# Properties predicted by machine learning

[ML-r²SCAN+rVV10] Au₂CSe (Cmcm): formation energy = 0.2 eV per atom
[ML-r²SCAN+rVV10] film of Mo₅Si₃(101) on Si₃Ge(112) [diamond structure (110)] (remark: this method failed a lab check): work of separation = 3.3 J/m²
[an ML model of a learned potential] Al₀.₄₅Si₀.₃₁Ta₀.₁₄Y₀.₁Ox glass: density = 3.7 g/cm³
[ML-r²SCAN+U] VZrO₄ (Cccm): shear modulus = 64 GPa
[ML-HSE06 with spin–orbit coupling] junction between GaAs₁₋ₓPₓ (x = 0.6875) and Al₀.₂₅Ga₀.₇₅As₀.₉₃₇₅Sb₀.₀₆₂₅, (001) orientation, at the in-plane lattice constant of AlAs₀.₆₂₅P₀.₃₇₅ (remark: this method failed a lab check): hole barrier from the first layer into the second = -0.3 eV
[ML-r²SCAN+rVV10 with HSE06 band edges] BeO(112̄0) contacted by LaS(100) (remark: this method failed a lab check): electron barrier = 3.4 eV
[ML-r2SCAN] Tm/AlGaN₂(0001): interface energy = -2.5 J/m²
[ML-DD-RSH-CAM] defect chalcopyrite ZnAl₂Te₄, Li incorporated on the Al sublattice (Li_Al) (remark: further charges may be stable): transition level above valence band (+1/0) = 0.3 eV
[ML-HSE06] Sr₂LaTaO₆ (P2₁): predicted band gap = 5.6 eV
[ML-r2SCAN] K₅Ta₅As₄P₆O₄₀ (P1̄): shear modulus = 35 GPa
[ML-r²SCAN+rVV10] scandium aluminum oxide glass (Al/(Sc+Al) = 0.38) (remark: a learned potential made the glass): formation energy = -3.6 eV/atom
[an ML model of the study of a defect (r²SCAN+rVV10, against HSE06's band edges)] CsK₂Au₃Sn₂ (P1), Si interstitial defect (Siᵢ) (remark: further charges may be stable): defect's formation energy in mid-gap, under the growth that favours it = 1.7 eV
[ML-r²SCAN+rVV10] film of Pt(111) on LaAlO₃(101̄0) (remark: this method failed a lab check): work of separation = 1.1 J/m²
[ML-r²SCAN with HSE06 band edges] double perovskite Sr₂MgWO₆ (I4/m), Co incorporated on the Sr sublattice (Co_Sr) (remark: further charges may be stable): transition level above valence band (0/-1) = 3.5 eV
[ML-HSE06] Nd₂InFeO₆ (P2₁/c): electronic permittivity = 4.6
[ML-r2SCAN] MgTaRhIr (I-4m2): plasma frequency = 4.7 eV